Machine-learning estimates, not calculations

MgO (Fm-3m), Re on Mg's site next to interstitial Li
functional: surrogate HSE
remark: shallow levels aren't counted
(4+/3+) charge transition level above the VBM: 1.7 eV

GaP, Ge incorporated on the Ga sublattice next to Se incorporated on the P sublattice
functional: surrogate HSE
remark: shallow levels aren't counted
(2+/0) charge transition level above the VBM: 1.92 eV

HfZrO4 (No. 7), Na incorporated on the Hf sublattice next to the O self-interstitial, ordered mixed crystal
functional: surrogate HSE
remark: shallow levels aren't counted
(+/0) charge transition level above the VBM: 1.11 eV

4H-SiC (No. 186), C antisite on the Si site next to a Cu interstitial
functional: ML-estimated HSE
remark: shallow levels aren't counted
(0/-) charge transition level above the VBM: 2.71 eV

alpha-Al2O3 (R-3c), F on O's site next to Li on Al's site
functional: ML-predicted HSE
remark: shallow levels aren't counted
(+/0) charge transition level above the VBM: 0.88 eV

rhombohedral LaAlO3, B incorporated on the La sublattice next to Ga incorporated on the La sublattice
functional: ML-predicted HSE
remark: shallow levels aren't counted
(0/2-) charge transition level above the VBM: 4.33 eV

C (Fd-3m), vacancy of C next to interstitial Mn
functional: ML-predicted HSE
remark: shallow levels aren't counted
(2+/+) charge transition level above the VBM: 0.54 eV

rutile GeO2, Cu interstitial next to a vanadium interstitial
functional: ML-estimated HSE
remark: shallow levels aren't counted
(3+/2+) charge transition level above the VBM: 2.27 eV